A fitted model's guesses for known or invented materials:

Calculations on a film of cubic KCl(110) on tetragonal Cu₂S(100) with ML-r²SCAN+rVV10 with HSE06 band edges yield an Ev(KCl) - Ev(Cu₂S) of -2.87 eV.
Calculations on F-43m CdSe(110) on Fd-3m Ge(110) with ML-r²SCAN+rVV10 with HSE06 band edges yield an Ev(CdSe) - Ev(Ge) of -1.53 eV.
With ML-r²SCAN+rVV10 with HSE06 band edges, we obtain for P42/mnm SnO2(101) on Pnma CaTiO3(010) an Ev(SnO₂) - Ev(CaTiO₃) of -0.04 eV.
Calculations on P4/nmm LiOH(001) on C2/c Ta2O5(100) with ML-r²SCAN+rVV10 with HSE06 band edges yield an Ev(LiOH) - Ev(Ta₂O₅) of 0.72 eV.
Calculations on a film of orthorhombic CsCuO(100) on InSe(0001) [P6₃/mmc] with ML-r²SCAN+rVV10 with HSE06 band edges yield an Ev(CsCuO) - Ev(InSe) of 0.99 eV.
Calculations on P42/mnm ZnF2(101) on P63/mmc MoTe2(0001), fit 2 with ML-r²SCAN+rVV10 with HSE06 band edges yield an Ev(ZnF₂) - Ev(MoTe₂) of -4.26 eV.
Calculations on a film of orthorhombic ZrGeTe₄(010) on trigonal La₂O₃(0001) with ML-r²SCAN+rVV10 with HSE06 band edges yield an Ev(ZrGeTe₄) - Ev(La₂O₃) of 1.77 eV.
Calculations on a film of tetragonal LaOCl(001) on cubic NaCl(100) with ML-r²SCAN+rVV10 with HSE06 band edges yield an Ev(LaOCl) - Ev(NaCl) of 0.13 eV.
Calculations on a film of monoclinic Mg₃P₂O₈(011) on tetragonal ZnSiAs₂(101) with ML-r²SCAN+rVV10 with HSE06 band edges yield an Ev(Mg₃P₂O₈) - Ev(ZnSiAs₂) of -4.05 eV.
With ML-r²SCAN+rVV10 with HSE06 band edges, we obtain for a film of orthorhombic Rh₂S₃(010) on orthorhombic Sr₂In₂O₅(100) an Ev(Rh₂S₃) - Ev(Sr₂In₂O₅) of 0.31 eV.
Calculations on R-3m CdCN2(11-20) on P21/m PbTi3O7(001) with ML-r²SCAN+rVV10 with HSE06 band edges yield an Ev(CdCN₂) - Ev(PbTi₃O₇) of 0.58 eV.
With ML-r²SCAN+rVV10 with HSE06 band edges, we obtain for Pm-3m K3AuO(110) on P212121 BaGeO3(001) an Ev(K₃AuO) - Ev(BaGeO₃) of 3.29 eV.
Calculations on R-3m RbHoO2(0001) on Fd-3m La2Hf2O7(110) with ML-r²SCAN+rVV10 with HSE06 band edges (remark: 4f levels left out) yield an Ev(RbHoO₂) - Ev(La₂Hf₂O₇) of 2.63 eV.
Calculations on a film of hexagonal CdS(112̄0) on tetragonal CuAlS₂(101) with ML-r²SCAN+rVV10 with HSE06 band edges yield an Ev(CdS) - Ev(CuAlS₂) of -0.79 eV.
Calculations on a film of tetragonal Cu₂CdGeTe₄(001) on cubic YNiBi(110) with ML-r²SCAN+rVV10 with HSE06 band edges yield an Ev(Cu₂CdGeTe₄) - Ev(YNiBi) of -0.42 eV.
With ML-r²SCAN+rVV10 with HSE06 band edges, we obtain for a film of trigonal ZrS₂(0001) on tetragonal AlInP₂(100) [zincblende (110)] an Ev(ZrS₂) - Ev(AlInP₂) of -0.77 eV.